Estimates from a network trained on simulations for possibly hypothetical materials (not first-principles results)

Calculations on an amorphous Ta0.7Ti0.3O2.35/monolayer MoS2 stack with ML-r2SCAN with hybrid band edges (remark: a learned potential made the glass; this method failed a lab check) yield a conduction band discontinuity (Ta0.7Ti0.3O2.35 relative to MoS2) of 0.9 eV.

Calculations on amorphous Mg0.6Hf0.4O1.4 on InP with ML-r2SCAN with hybrid band edges, after melting in r2SCAN (remark: this method failed a lab check) yield a conduction band discontinuity (Mg0.6Hf0.4O1.4 relative to InP) of 2.6 eV.

Calculations on an amorphous BO0.6N0.6/Ge stack with ML-r2SCAN with hybrid band edges (remark: a learned potential made the glass; this method failed a lab check) yield a conduction band discontinuity (B1O0.6N0.6 relative to Ge) of 4.1 eV.

With ML-r2SCAN with hybrid band edges, we obtain for an amorphous Zr0.9Ba0.1O1.9/GaN stack (remark: a learned potential made the glass; this method failed a lab check) a conduction band discontinuity (Zr0.9Ba0.1O1.9 relative to GaN) of 1.5 eV.

Calculations on an amorphous Al0.9Sc0.1S1.5/GaN stack with ML-r2SCAN with hybrid band edges (remark: a learned potential made the glass; this method failed a lab check) yield a conduction band discontinuity (Al0.9Sc0.1S1.5 relative to GaN) of 1.9 eV.

Calculations on an amorphous Al0.8Si0.2N1.07/4H-SiC stack with ML-r2SCAN with hybrid band edges (remark: a learned potential made the glass; this method failed a lab check) yield a conduction band discontinuity (Al0.8Si0.2N1.07 relative to 4H-SiC) of 0.6 eV.

With ML-r2SCAN with hybrid band edges, we obtain for an amorphous Hf0.9Sc0.1O1.95/InGaAs2 stack (remark: a learned potential made the glass; this method failed a lab check) a conduction band discontinuity (Hf0.9Sc0.1O1.95 relative to InGaAs2) of 2.9 eV.

With ML-r2SCAN with hybrid band edges, we obtain for an amorphous Tb0.7Ba0.3O0.98N0.25/GaN stack (remark: a learned potential made the glass; this method failed a lab check; 4f levels left out) a conduction band discontinuity (Tb0.7Ba0.3O0.98N0.25 relative to GaN) of 0.8 eV.

Calculations on amorphous La0.8Hf0.2O1.6 on InGaP2 with ML-r2SCAN with hybrid band edges (remark: a learned potential made the glass; this method failed a lab check) yield a conduction band discontinuity (La0.8Hf0.2O1.6 relative to InGaP2) of 1.9 eV.

Calculations on an amorphous La0.8Ta0.2O1.7/Ge stack with ML-r2SCAN with hybrid band edges (remark: a learned potential made the glass; this method failed a lab check) yield a conduction band discontinuity (La0.8Ta0.2O1.7 relative to Ge) of 2.8 eV.

With ML-r2SCAN with hybrid band edges, we obtain for an amorphous Nb0.8Ti0.2O1.46N0.63/monolayer WS2 stack (remark: a learned potential made the glass; this method failed a lab check) a conduction band discontinuity (Nb0.8Ti0.2O1.46N0.63 relative to WS2) of -0.3 eV.

Calculations on amorphous Ti0.6Al0.4O1.8 on monolayer WSe2 with ML-r2SCAN with hybrid band edges (remark: a learned potential made the glass; this method failed a lab check) yield a conduction band discontinuity (Ti0.6Al0.4O1.8 relative to WSe2) of 0.0 eV.

With ML-r2SCAN with hybrid band edges, we obtain for an amorphous Nb0.7Zr0.3O2.35/SiGe stack (remark: a learned potential made the glass; this method failed a lab check) a conduction band discontinuity (Nb0.7Zr0.3O2.35 relative to SiGe) of 0.6 eV.

With ML-r2SCAN with hybrid band edges, we obtain for an amorphous TixGe1−xO2 (x = 0.9)/4H-SiC stack (remark: a learned potential made the glass; this method failed a lab check) a conduction band discontinuity (Ti0.9Ge0.1O2 relative to 4H-SiC) of -0.2 eV.

With ML-r2SCAN with hybrid band edges, we obtain for an amorphous Si0.5Y0.5O1.5N0.17/monolayer MoSe2 stack (remark: a learned potential made the glass; this method failed a lab check) a conduction band discontinuity (Si0.5Y0.5O1.5N0.17 relative to MoSe2) of 2.5 eV.

Calculations on an amorphous Mg0.6Al0.4O1.2/GaAs stack with ML-r2SCAN with hybrid band edges (remark: a learned potential made the glass; this method failed a lab check) yield a conduction band discontinuity (Mg0.6Al0.4O1.2 relative to GaAs) of 1.8 eV.